Crystal  Symmetry  Case  Theory  Remark  Result
a-Al17Co21Mo17Zr45  -  -  ML-DFT (r2SCAN)  a learned potential made the glass  formation energy -0.08 eV/atom
Na6Y4Sc2Ga12B3  Fm-3m  -  ML-DFT (r2SCAN)  -  rigidity modulus 38.3 GPa
BaPbHf2(BO3)4  P-1  In_Pb, under the most favorable growth conditions for the defect  ML-r2SCAN with HSE06 band edges  further charges may be stable  defect formation energy at mid-gap 0.89 eV
melt-quenched amorphous Ta0.7Hf0.17Nb0.13O2.415  -  -  ML-r2SCAN+rVV10  a learned potential made the glass  Young modulus 94 GPa
Ag2CuP4O12  C2/c  -  ML-r2SCAN+rVV10  -  predicted band-gap energy 1.21 eV
melt-quenched amorphous Hf0.46Sc0.32Zr0.22O1.84  -  -  ML-r2SCAN+rVV10  a learned potential made the glass  Young modulus 144 GPa
NiSn4Te2  P-3m1  -  ML-hybrid DFT (HSE06)  -  predicted band-gap energy 0.00 eV
RbSr4  I4/mmm  -  ML-DFT (r2SCAN)  -  bulk resistivity at room temperature 23.3 μΩ·cm
ZrSc3Be4Au20  Pmmm  -  ML-DFT (r2SCAN)  -  K0 142 GPa
amorphous La-doped SiO2 (14 cation % La)  -  -  an ML model of a learned potential  -  mass density ρm 2.75 g/cm3
CdCu2S2  Pnma  -  ML-DFT (r2SCAN)  -  low-frequency dielectric constant 16.8
BiRu2O6  P-31m  -  ML-DFT (r2SCAN)  -  predicted band-gap energy 0.00 eV
C6H10N3O11P2Tb  C2/c  -  ML-r2SCAN+rVV10  -  effective mass of electrons 12.7 mₑ
melt-quenched amorphous P0.73Pb0.13Al0.08Sn0.06O2.195  -  -  ML-r2SCAN+rVV10  a learned potential made the glass  Young modulus 49.1 GPa
amorphous Zr32La28Y27Si13 oxide  -  -  ML-r2SCAN+rVV10  a learned potential made the glass  material density 5.33 g/cm3
R-3m TlErS2(0001) on Pnma CaSnO3(001)  -  -  ML-r2SCAN+rVV10 with HSE06 band edges  4f levels left out  band offset VBM(TlErS2) − VBM(CaSnO3) 3.28 eV
In0.3125Ga0.6875As0.75Sb0.25/In0.875Ga0.125As0.625P0.375 heterojunction grown on GaAs(001)  -  -  ML-HSE06 with spin–orbit coupling  this method failed a lab check  band offset VBM(In0.3125Ga0.6875As0.75Sb0.25) − VBM(In0.875Ga0.125As0.625P0.375) 0.42 eV
Tl(0001) on VB(111) (CrB structure)  -  -  ML-r2SCAN+rVV10  this method failed a lab check  work of separation W_sep 1.64 J/m²
Mg2FeHg3Pd4  Fmmm  -  ML-DFT (r2SCAN)  -  Drude plasma frequency 4.21 eV
orthorhombic tantalum(V) nitride  -  S_N  ML-DD-RSH-CAM  further charges may be stable  (+/0) donor level above the valence band 2.39 eV
amorphous W49Zn20Ti18Al13 oxide  -  -  ML-r2SCAN+rVV10  a learned potential made the glass  Young modulus 55 GPa
Si(BO3)F  R3  -  ML-hybrid DFT (HSE06)  -  predicted band-gap energy 8.24 eV
P63/mmc Ti(0001) on Cmcm DyCl3(010), fit 2  -  -  ML-r2SCAN+rVV10  this method failed a lab check  work of separation W_sep 0.75 J/m²
SrY2Se4  Fd-3m  Y_Sr  ML-hybrid DFT (HSE06)  further charges may be stable  (+/0) donor level above the valence band 2.70 eV